Estimates, from a fitted model

Columns: ML-estimated fundamental gap [electron-volts]; ML-estimated bulk modulus [GPa]; ML-estimated average volume per atom [Å³]
Br3I3Rb2Te 1.56, 15, 39.1
KH2V0.28As0.72O4 3.65, 29, 12.92
ZnFe1.3Ga0.7S4 1.32, 69, 19.18
Mn0.04Zn0.96H2O2 (P-3m1, trigonal) 4.44, 37, 10.22
Li4Nb3Te15 0.67, 28, 27.8
In15.14Bi10.86S38 1.41, 41, 23.5
Ba4Ga2H22CO20 5.49, 34, 10.25
In0.15Bi1.85Se3 0.61, 41, 28.2